Surrogate-model predictions for materials that may not exist (not simulated directly).

ML-r²SCAN run on orthorhombic BaMg6Zn intermetallic (Amm2) finished: minimum plasma frequency = 3.24 eV
ML-r²SCAN run on tetragonal Zr6ZnAl intermetallic (P4/mmm) finished: minimum plasma frequency = 3.30 eV
ML-r²SCAN run on SrMg11Ga (C2/m) finished: minimum plasma frequency = 3.94 eV
ML-r²SCAN run on trigonal CaGa10CoNiSn2 (P3) finished: minimum plasma frequency = 3.71 eV
ML-r²SCAN run on orthorhombic Al5Zn2Ru4Au2 intermetallic (Cmcm) finished: minimum plasma frequency = 2.61 eV
ML-r²SCAN run on rhombohedral Pt2Ga3Ge (platinum gallium germanide) (R-3) finished: minimum plasma frequency = 5.08 eV
ML-r²SCAN run on WFeNi14 (P4/mmm) finished: minimum plasma frequency = 2.52 eV
ML-r²SCAN run on tetragonal Sc5Pt4Zn intermetallic (P4/mmm) finished: minimum plasma frequency = 4.54 eV
ML-r²SCAN run on orthorhombic RhPt6Pd intermetallic (Cmmm) finished: minimum plasma frequency = 6.12 eV
ML-r²SCAN run on tetragonal CaPt5Zn intermetallic (P4/mmm) finished: minimum plasma frequency = 4.40 eV
ML-r²SCAN run on orthorhombic Ni2RuRh3 intermetallic (Fddd) finished: minimum plasma frequency = 3.65 eV
ML-r²SCAN run on orthorhombic Ti6NbCo5 intermetallic (Immm) finished: minimum plasma frequency = 2.90 eV
ML-r²SCAN run on orthorhombic Ni5Mg3 intermetallic (Cmmm) finished: minimum plasma frequency = 3.65 eV
ML-r²SCAN run on hexagonal Sc5Si (scandium silicide) (P-62m) finished: minimum plasma frequency = 1.66 eV
ML-r²SCAN run on tetragonal SrHo6Ni3Bi4 intermetallic (I-4) finished: minimum plasma frequency = 1.11 eV
ML-r²SCAN run on tetragonal Sr2Ru5Ga9 intermetallic (I4/mmm) finished: minimum plasma frequency = 1.75 eV
ML-r²SCAN run on hexagonal Ta2NbPd2 intermetallic (P-6m2) finished: minimum plasma frequency = 3.74 eV
ML-r2SCAN+rVV10 run on tetragonal Cu15GaBi4 intermetallic (P4/mmm) finished: minimum plasma frequency = 5.37 eV
ML-r²SCAN run on AgAuZn (Cm) finished: minimum plasma frequency = 7.75 eV
ML-r²SCAN run on rhombohedral Ba6Sr7 intermetallic (R-3m) finished: minimum plasma frequency = 0.89 eV
ML-r²SCAN run on Tl3Hg8Se3S3 (I-42m) finished: minimum plasma frequency = 0.87 eV
ML-r²SCAN run on hexagonal Sc4IrRuSeS (P63/mmc) finished: minimum plasma frequency = 2.40 eV
ML-r2SCAN+rVV10 run on Sr2InSnTe5 (Cmc21) finished: minimum plasma frequency = 0.78 eV
ML-r²SCAN run on rhombohedral Ba6SrCa8 intermetallic (R-3) finished: minimum plasma frequency = 1.20 eV
ML-r²SCAN run on hexagonal ScAg2Sn intermetallic (P63/mmc) finished: minimum plasma frequency = 3.09 eV
ML-r²SCAN run on tetragonal Ti8Au3Zn4 intermetallic (P-4m2) finished: minimum plasma frequency = 1.47 eV
ML-r²SCAN run on InRuRhGe2 (P4/nmm) finished: minimum plasma frequency = 2.78 eV
ML-r²SCAN run on monoclinic MoCo3As4 (molybdenum cobalt arsenide) (Pm) finished: minimum plasma frequency = 1.75 eV
ML-r²SCAN run on rhombohedral CdPt6In6 intermetallic (R3m) finished: minimum plasma frequency = 3.81 eV
ML-r²SCAN run on orthorhombic CaYRu2 intermetallic (Amm2) finished: minimum plasma frequency = 2.44 eV
ML-r²SCAN run on monoclinic NiAgCu3 intermetallic (C2/c) finished: minimum plasma frequency = 5.67 eV
ML-r²SCAN run on tetragonal Y2Zr3Si4 (yttrium zirconium silicide) (P41212) finished: minimum plasma frequency = 1.60 eV